# ML estimates

When Ca2TaMn2GeAs3O7 [P3] is calculated with ML-r²SCAN+rVV10, the vib. free energy (600 K) is -88 meV per atom.

We ran ML-r²SCAN with HSE06 band edges on hydrogen in an interstitial position in Ra3Te2O9 [P63/mmc] (optimal growth conditions for forming the defect) (remark: further charges may be stable) and found that its charge-state 0 formation energy (EF at the VB maximum) is 1.59 eV.